Estimated by a model fitted to DFT

## hexagonal C(0001)/tetragonal CoSn2(101) interface
estimated r2SCAN+rVV10 results
work of separation: 0.25 J m⁻²

## CuZn(110) deposited on La2SiO5(−101)
estimated r2SCAN+rVV10 results
remark: this method failed a lab check: a work of adhesion's change between two substrates
work of separation: 0.92 J m⁻²